{"compound": "C7H9N3O2", "space_group": "P-1", "method": "ML-r²SCAN", "m_h [m_0]": 7.4}
{"compound": "cadmium beryllium oxide CdBe2O3", "space_group": "P42/mmc", "method": "ML-r2SCAN+rVV10", "estimated VBM–CBM gap [eV]": 2.03}
{"compound": "TeAs2P(10-11) surface", "space_group": "P-3m1", "method": "ML-r²SCAN", "workfunction [eV]": 4.71}
{"compound": "monolayer BiOI in contact with AuAl2(111)", "method": "ML-r2SCAN+rVV10", "work per unit area to rigidly separate the interface [J/m²]": 0.34}
{"compound": "RuO2(100) [P42/mnm]/Cu2CdGeTe4(103) [I-42m] interface, lattice match 2", "method": "ML-r2SCAN+rVV10 with HSE06 band edges", "remark": "this method failed a lab check", "n-SBH [eV]": 0.38}
{"compound": "amorphous GeSbTeSe (atomic ratio Ge:Sb:Te:Se = 23:15:11:51)", "method": "ML-r2SCAN+rVV10", "remark": "a learned potential made the glass", "energy of formation from the elements [eV per atom]": -0.15}
{"compound": "barium zirconium oxide Ba4ZrO6", "space_group": "R-3c", "system": "300 K", "method": "ML-r²SCAN", "isotope-pure lattice thermal conductivity (LTC) [W/m-K]": 2.08}
{"compound": "SbScS3(110) surface", "space_group": "P21/m", "system": "from the bulk band edges", "method": "ML-r2SCAN+rVV10", "VBM depth below vacuum [eV]": 5.38}
{"compound": "magnesium zinc oxide Mg2ZnO3", "space_group": "P-3m1", "system": "substitutional Y on the Zn site", "method": "ML-HSE", "remark": "further charges may be stable", "E(0/1+) - E_VBM [eV]": 5.00}
{"compound": "Sc2Rh3Al3 intermetallic", "space_group": "I4cm", "method": "ML-r²SCAN", "Drude plasma frequency [eV]": 2.19}
{"compound": "amorphous As22Te65Se13", "method": "ML-HSE", "remark": "a learned potential made the glass", "estimated band gap excluding tail states [eV]": 1.32}
{"compound": "amorphous SiO2/HfO2 with an oxide layer of 75% Ca and 25% Tm", "method": "ML-r²SCAN", "remark": "a learned potential made the glass; this method failed a lab check; the HfO2 is largely crystalline", "shift in threshold voltage [V]": -0.739}
{"compound": "amorphous Si–Al–Y–O–N (26.3 at.% Si, 7 at.% Al, 5.4 at.% Y, 41.7 at.% O and 19.6 at.% N)", "method": "ML-r²SCAN", "remark": "a learned potential made the glass", "static dielectric constant ε_0": 8.1}
{"compound": "amorphous Mg oxide", "method": "ML-r2SCAN+rVV10", "remark": "a learned potential made the glass", "mass density [g cm⁻³]": 2.96}
{"compound": "Rb2HgS", "space_group": "Fm-3m", "method": "ML-r2SCAN+rVV10", "m_h [m_0]": 1.35}
{"compound": "GaSb/In0.625Ga0.375As0.5625Sb0.4375 on MgSe(110)", "method": "ML-HSE06 + SOC", "remark": "this method failed a lab check", "conduction band step from GaSb to In0.625Ga0.375As0.5625Sb0.4375 [eV]": -0.55}
{"compound": "AsP", "space_group": "Pnnm", "system": "H in an interstitial position", "method": "an ML model of the study of a defect (r2SCAN+rVV10, against HSE06's band edges)", "remark": "further charges may be stable", "defect formation enthalpy at mid-gap E_F under the growth conditions most favourable to the defect [eV]": 1.38}
{"compound": "CaTiSi6N10", "space_group": "C2", "method": "ML-HSE", "estimated VBM–CBM gap [eV]": 3.37}
{"compound": "Ba4LiCr3RhF21", "space_group": "P-1", "method": "ML-r²SCAN", "m_h [m_0]": 41}
{"compound": "potassium chromium sulfide KCr5S8", "space_group": "C2/m", "system": "interstitial Cr", "method": "ML-HSE", "remark": "further charges may be stable", "E(0/1+) - E_VBM [eV]": 1.72}
{"compound": "C2/c Ta2O5(100) on P63/m Ca5P3O12F(0001)", "method": "ML-r2SCAN+rVV10 with HSE06 band edges", "valence band step from Ca5P3O12F to Ta2O5 [eV]": 0.06}
{"compound": "amorphous GaInTeSe (atomic ratio Ga:In:Te:Se = 40:9:11:40)", "method": "ML-r2SCAN+rVV10", "remark": "a learned potential made the glass", "energy of formation from the elements [eV per atom]": -0.50}
{"compound": "lithium chromium tungsten fluoride Li3Cr2WF13", "space_group": "C2221", "method": "ML-r2SCAN+U", "remark": "without LO-TO splitting", "highest-frequency Γ mode without LO–TO splitting [cm⁻¹]": 680}
{"compound": "Ge(111) with a PdZn overlayer", "method": "ML-r²SCAN", "interfacial energy σ [J/m²]": 0.71}